Surrogate-model predictions for materials that may not exist:

At the ML-r2SCAN level, Ba2YRh4Sb3 in P-4m2 shows an unscreened plasma frequency of 2.55 eV.

At the ML-r2SCAN level, NiSc3Si2 in Pnma shows an unscreened plasma frequency of 1.69 eV.

At the ML-r2SCAN level, CuIr5Mg6 in Cmmm shows an unscreened plasma frequency of 5.64 eV.

According to ML-r2SCAN+rVV10, AgMn3Cs2Te4F3 in P-3m1 has an unscreened plasma frequency of 1.92 eV.

According to ML-r2SCAN, NiPtZn in C2/m has an unscreened plasma frequency of 5.06 eV.

At the ML-r2SCAN level, WTaHfB2 in Amm2 shows an unscreened plasma frequency of 4.51 eV.

At the ML-r2SCAN level, Sr3Y9Al2Ga6Cu8 in Pbcm shows an unscreened plasma frequency of 1.79 eV.

According to ML-r2SCAN, Sr3In4Si3Ni3Pt3 in Cmcm has an unscreened plasma frequency of 3.20 eV.